Machine-learning estimates, not calculations

According to surrogate HSE06, C on O's site next to Mo on Ga's site in monoclinic Ga2O3 has an energy lowering upon pairing, C_O(+4) + Mo_Ga(+1) → C_O–Mo_Ga(+5) of -1.45 eV.

At the estimated HSE06 level, an extra, interstitial Mn atom beside N replacing a Si atom in 4H-SiC shows a fixed-charge binding energy (q = 0) of 2.61 eV.

According to estimated HSE06, I on O's site next to S on O's site in alpha-Al2O3 in R-3c has a defect-pair binding energy for I_O(+1) + S_O(+1) → I_O–S_O(+2) of 0.47 eV.

At the ML-estimated HSE06 level, one Li atom in place of a host Hf atom and C occupying one O site side by side in monoclinic HfO2 in P21/c shows a defect-pair binding energy for C_O(+3) + Li_Hf(-3) → C_O–Li_Hf(0) of 3.84 eV.